Machine-learning estimates, not calculations

monoclinic HfO2, Te-on-O substitution and a single Y atom replacing Hf side by side by estimated HSE06 → binding energy for Te_O(+8) + Y_Hf(-1) → Te_O–Y_Hf(+7) 2.02 eV
alpha-quartz SiO2 in P3221, nearest-neighbour pair of Zr at a site normally held by Si and substitutional Ag on the Si site by ML-HSE06 → binding energy at E_F = mid-gap 0.4 eV
diamond cubic Si, nearest-neighbour configuration of the Ti_Si substitutional defect and the Cu interstitial by ML-predicted HSE06 → reaction energy gain for Ti_Si(0) + Cu_i(+1) → Ti_Si–Cu_i(+1) 0.27 eV
HfSiO4 in I41/amd, C on the Hf site next to a Cu atom occupying a Hf site by surrogate HSE06 → complex binding energy for total charge -5 -0.8 eV
4H-SiC in P63mc, nearest-neighbor pair of a K_i interstitial and a Cl_C substitution by surrogate HSE06 → binding energy for Cl_C(-1) + K_i(+1) → Cl_C–K_i(0) 1.13 eV
zinc-blende GaAs, Se_As substitution next to a Si_Ga substitution by ML-predicted HSE06 → association energy for Se_As(+1) + Si_Ga(+1) + 2 e⁻ → Se_As–Si_Ga(0) -0.1 eV
Hf0.5Zr0.5O2 in hafnia's polar orthorhombic form, with Hf and Zr in alternate (001) planes, complex of the Zr vacancy and an extra, interstitial N atom by surrogate HSE06 → binding energy (positive if they attract) (v_Zr(-4) + N_i(-1) → v_Zr–N_i(-5)) -0.08 eV
cubic In2O3, F interstitial beside substitutional Fe on the In sublattice by estimated HSE06 → binding energy (positive if they attract) (Fe_In(+1) + F_i(0) → Fe_In–F_i(+1)) 0.27 eV
α-Al2O3 in R-3c, complex of H at an interstitial site and P on the Al sublattice at nearest-neighbour separation by estimated HSE06 → defect-pair binding energy for P_Al(0) + H_i(-1) → P_Al–H_i(-1) 2.18 eV
wurtzite AlN, As on the N sublattice directly beside substitutional Mn on the Al site by ML-HSE06 → binding energy evaluated at the valence band's top -0.39 eV
quartz-type GeO2, Ca substituting for Ge immediately neighbouring Zn occupying one Ge site by ML-HSE06 → fixed-charge binding energy for Ca_Ge(-1) + Zn_Ge(-2) → Ca_Ge–Zn_Ge(-3) -0.47 eV
zinc-blende GaSb in F-43m, complex of one Te atom in place of a host Sb atom and an extra Cu atom between lattice sites at nearest-neighbour separation by estimated HSE06 → binding energy for Te_Sb(+1) + Cu_i(+1) → Te_Sb–Cu_i(+2) -0.22 eV
rutile SnO2, Y-on-Sn substitution directly beside a single Sb atom replacing Sn by estimated HSE06 → binding energy evaluated at mid-gap 0.57 eV
beta-Si3N4 in P63/m, Zr in place of one Si atom beside a Mn_Si substitution by ML-estimated HSE06 → Fermi-level-dependent binding energy at the conduction band's bottom -1.2 eV
hexagonal GaN, Ge-on-Ga substitution as a nearest neighbour of Mn at a site normally held by Ga by ML-estimated HSE06 → charge-conserving binding energy for Ge_Ga(+1) + Mn_Ga(0) → Ge_Ga–Mn_Ga(+1) 0.09 eV
zinc-blende ZnSe in F-43m, one Al atom in place of a host Zn atom paired with the F_i defect at nearest-neighbour distance by ML-estimated HSE06 → Fermi-level-dependent binding energy at mid-gap 0.68 eV
monoclinic ZrO2, nearest-neighbour configuration of a single Li atom replacing Zr and Se at a site normally held by O by ML-predicted HSE06 → neutral-state association energy 3.65 eV
β-Ga2O3 in C2/m, Sn_Ga-Ga_i pair by ML-HSE06 → binding energy for all-neutral constituents -0.23 eV
bixbyite Y2O3, substitutional phosphorus on the oxygen sublattice next to sulfur on the oxygen site by ML-estimated HSE06 → binding energy (positive if they attract) (Fermi level at the conduction band's bottom) 0.27 eV